Machine-learned estimates follow: all values approximate what the named method would give, and none is a calculation or measurement. Some random noise has been added.

The ML-DFT-r2SCAN result for the relaxed work of separation (impurity left on the energetically preferred surface) of the Cu(001)/FeSi-type CoSi(110) interface with 9.2e14 atoms/cm² of Zr (remark: not checked against measurements) is 2.65 J m-2.
In the ML-r2SCAN+rVV10 description of the Co(0001)/fluorite-type ThO2(111) interface with 10.6 atoms/nm² of F (remark: this method failed a lab check: a work of adhesion's change between two substrates), the relaxed work of separation (cost per unit area of detaching the film, with the impurity on the more favourable face) is about 1.04 J m-2.
This section concerns the vacancy-dopant cluster Sn2Se2V in Si-I (remark: all defects neutral), whose cumulative binding energy in ML-DFT-HSE06 is 6.95 eV.
The ML-DFT-r2SCAN relaxed work of separation (cost per unit area of detaching the film, with the impurity on the more favourable face) for the NiAl(110)/fluorite-type CoSi2(110) interface after the addition of F at 1/2 monolayer coverage (remark: not checked against measurements) is 0.20 J m-2.
The value we adopt for the ML-DFT-HSE06 binding energy (positive if they attract) (between neutral defects) of a complex of iron in an interstitial position and platinum in an interstitial position in β-Si3N4 (P63/m, hexagonal) is 1.8 eV.
